crystal  functional  work of separation without relaxation [J m⁻²]
monolayer MoSi2N4 on PdBi2  ML-r²SCAN+rVV10  0.31
Ti$_{3}$C$_{2}$Cl$_{2}$/ML PbI$_{2}$ junction  ML-r²SCAN+rVV10  0.19